Learned estimates of DFT results for known or invented materials (not calculations)

Sc₅CrCu₂Pt₂ [P-6, #174] | ML-r2SCAN | lowest plasma frequency ωp: 1.83 eV
V₁₂CuAg₂Te₉ [P-1, #2] | ML-r²SCAN+rVV10 | lowest plasma frequency ωp: 0.54 eV
Tb8Si3Te4S [R-3m] | ML-r2SCAN | lowest plasma frequency ωp: 3.00 eV
CaLaZnAsPt4 [I4mm] | ML-r2SCAN | lowest plasma frequency ωp: 2.68 eV
Nb2NiGa3 [P63/mmc] | ML-r2SCAN | lowest plasma frequency ωp: 2.41 eV
Sc4Cu6NiAu2 [C2/m] | ML-r2SCAN | lowest plasma frequency ωp: 3.08 eV
VCo2Ni6 [Fmmm] | ML-r2SCAN | lowest plasma frequency ωp: 3.74 eV
ZnCo8Ir [I4/m] | ML-r2SCAN | lowest plasma frequency ωp: 4.97 eV
Ca3Pt2 [P4/mbm] | ML-r2SCAN | lowest plasma frequency ωp: 2.26 eV
EuAl₂C₂ [I4/mmm, #139] | ML-r2SCAN | lowest plasma frequency ωp: 1.53 eV
Sc6AsSe2Pd3 [C2/m] | ML-r2SCAN | lowest plasma frequency ωp: 2.19 eV
Hf₇B₁₀N₂ [P6₁22, #178] | ML-r2SCAN | lowest plasma frequency ωp: 2.98 eV
Ti₃Mn₄Te [P4/mmm, #123] | ML-r2SCAN | lowest plasma frequency ωp: 2.09 eV
Zr₃Ag₄Pd₂ [P4/nmm, #129] | ML-r2SCAN | lowest plasma frequency ωp: 2.14 eV
BeS₂Al₁₀ [Cmcm, #63] | ML-r2SCAN | lowest plasma frequency ωp: 4.47 eV
Ni₅W₄Pd [P4/mmm, #123] | ML-r2SCAN | lowest plasma frequency ωp: 3.12 eV